Learned estimates of DFT results.

When glassy 83SnO₂–17BaO (mol%) is calculated with ML-r2SCAN+rVV10 (remark: a learned potential made the glass), the formation energy relative to the pure elements is -1.91 eV atom⁻¹.

When melt-quenched amorphous Co₅₈B₂₅Ta₁₇ is calculated with ML-r²SCAN (remark: a learned potential made the glass), the formation energy relative to the pure elements is -0.09 eV atom⁻¹.

When amorphous La78Hf14Zr8 oxynitride with 53% N is calculated with ML-r2SCAN+rVV10 (remark: a learned potential made the glass), the formation energy relative to the pure elements is -2.49 eV atom⁻¹.

When glassy 54.3HfO₂–15.6Al₂O₃–30.1SiO₂ (mol%) is calculated with ML-r2SCAN+rVV10 (remark: a learned potential made the glass), the formation energy relative to the pure elements is -3.38 eV atom⁻¹.

We ran ML-r2SCAN+rVV10 on glassy 57.1TiO₂–23.6Ta₂O₅–19.3La₂O₃ (mol%) (remark: a learned potential made the glass) and found that its formation energy relative to the pure elements is -3.38 eV atom⁻¹.

When glassy Ge₄₅Sb₃₈Te₁₇ is calculated with ML-r2SCAN+rVV10 (remark: a learned potential made the glass), the formation energy relative to the pure elements is 0.13 eV atom⁻¹.

When glassy Ge₃₂Mo₅₅S₁₃ is calculated with ML-r2SCAN+rVV10 (remark: a learned potential made the glass), the formation energy relative to the pure elements is -0.05 eV atom⁻¹.

When glassy 58.7In₂O₃–30.2SiO₂–11.1SnO₂ (mol%) is calculated with ML-r2SCAN+rVV10 (remark: a learned potential made the glass), the formation energy relative to the pure elements is -2.03 eV atom⁻¹.

We ran ML-r²SCAN on melt-quenched amorphous Ni₅₅Ti₂₃Cr₁₆Si₆ (remark: a learned potential made the glass) and found that its formation energy relative to the pure elements is -0.17 eV atom⁻¹.

We ran ML-r2SCAN+rVV10 on glassy 43.9Ta₂O₅–56.1MgO (mol%) (remark: a learned potential made the glass) and found that its formation energy relative to the pure elements is -3.04 eV atom⁻¹.

We ran ML-r2SCAN+rVV10 on glassy Si₀.₉₁Lu₀.₀₉O₁.₀₈₁N₀.₅₈₂ (remark: a learned potential made the glass) and found that its formation energy relative to the pure elements is -2.27 eV atom⁻¹.

We ran ML-r2SCAN+rVV10 on glassy Si₀.₈₂La₀.₀₉Hf₀.₀₉O₀.₇₈₂N₀.₇₈₂ (remark: a learned potential made the glass) and found that its formation energy relative to the pure elements is -2.08 eV atom⁻¹.